A fitted model's guesses for possibly hypothetical materials (not calculations):

Q: What does ML-r2SCAN give for a (0001) slab of Co₃SnO₁₀ (cobalt tin oxide) in No. 164?
A: The r²SCAN adsorption energy of CO is -0.50 eV.

Q: What does ML-RPBE give for a (01-18) slab of Y₄BiSb₃ (yttrium bismuth antimonide) in No. 166?
A: The RPBE adsorption energy of H is 0.59 eV.

Q: What does an ML model of the study of adsorption in HSE06 (starting from r²SCAN's structures) give for a LaIrGeSi(110) slab in No. 63?
A: The HSE06 ΔE_ads(O) is -1.29 eV.

Q: What does an ML model of the study of adsorption in HSE06+D4 (starting from r²SCAN's structures) give for a (111) slab of AlZr₃As₄ (aluminum zirconium arsenide) in No. 221?
A: The H adsorption energy (HSE06+D4) is -0.54 eV.

Q: What does ML-r2SCAN give for the (010) surface of NbPdB in Cmcm?
A: The Ead of H using r²SCAN is -0.50 eV.

Task: estimate the ML model of the study of adsorption in HSE06+D4 (starting from r²SCAN's structures) result for a (101) slab of TbTi₂Se₄ (terbium titanium selenide) in No. 139.
Answer: N adsorption energy (HSE06+D4) -1.00 eV

Q: What does ML-RPBE give for the (001) surface of KPd4CdB2 in I-4m2?
A: The RPBE adsorption energy of S is -1.17 eV.

Q: What does an ML model of the study of adsorption in HSE06+D4 (starting from r²SCAN's structures) give for the (11-21) surface of ZrCrP in P-62m?
A: The energy of adsorption of OH from the D4-corrected HSE06 hybrid functional is -2.28 eV.

Q: What does ML-r2SCAN give for a C₁₆H₁₅N₃OS(001) slab in No. 2?
A: The r²SCAN adsorption energy of H₂O is -0.46 eV.

Q: What does ML-RPBE give for the (10-11) surface of Mn3V3GeB6 in P63/mmc?
A: The RPBE adsorption energy of C is 1.76 eV.

Q: What does ML-RPBE give for a VP₂N₃O(110) slab in No. 71?
A: The RPBE adsorption energy of O is 0.73 eV.

Task: estimate the ML-RPBE result for the (1-10) surface of KY2TiSe5 in P-1.
Answer: RPBE adsorption energy of Cl -1.36 eV

Q: What does an ML model of the study of adsorption in HSE06 (starting from r²SCAN+rVV10's structures) give for a (111) slab of Hf₁₀Se₁₉ (hafnium selenide) in No. 86?
A: The HSE06 ΔE_ads(O) is -0.69 eV.

Q: What does ML-RPBE give for a (01-18) slab of YFe₂OsB₂ (yttrium iron osmium boride) in No. 166?
A: The RPBE adsorption energy of S is -2.73 eV.

Q: What does ML-r2SCAN give for an intermetallic MnRh₂Pt(112) slab in No. 139?
A: The r²SCAN adsorption energy of CO is -2.20 eV.

Task: estimate the ML-RPBE result for a (0001) slab of Ta₂PtSe₆ (tantalum platinum selenide) in No. 164.
Answer: CH₃ adsorption energy (RPBE) 1.19 eV

Q: What does an ML model of the study of adsorption in HSE06+D4 (starting from r²SCAN's structures) give for a (100) slab of MgLaAlO₄ (magnesium lanthanum aluminum oxide) in No. 107?
A: The F adsorption energy (HSE06+D4) is 0.15 eV.

Q: What does an ML model of the study of adsorption in HSE06 (starting from r²SCAN's structures) give for a (111) slab of SrCu₆O₈ (strontium copper oxide) in No. 225?
A: The HSE06 ΔE_ads(S) is 0.27 eV.

Task: estimate the ML-RPBE result for a manganese monogermanide(11-22) slab in No. 187.
Answer: RPBE adsorption energy of H -0.07 eV

Q: What does ML-r2SCAN give for the (110) surface of MnNi5P in P4/mmm?
A: The Ead of O using r²SCAN is -0.67 eV.

Task: estimate the ML model of the study of adsorption in HSE06 (starting from r²SCAN's structures) result for a CuH₆C₁₃IN₁₀(010) slab in No. 5.
Answer: HSE06 ΔE_ads(H) 0.08 eV

Task: estimate the ML model of the study of adsorption in HSE06+D4 (starting from r²SCAN's structures) result for a plutonium trichloride(10-10) slab in No. 176.
Answer: H adsorption energy (HSE06+D4) 0.67 eV

Q: What does an ML model of the study of adsorption in HSE06+D4 (starting from r²SCAN's structures) give for a Fe₂CoB₃Rh₃(100) slab in No. 227?
A: The H adsorption energy (HSE06+D4) is -0.72 eV.

Q: What does ML-RPBE give for a (001) slab of TaPd₃Te (tantalum palladium telluride) in No. 38?
A: The RPBE adsorption energy of O is 1.83 eV.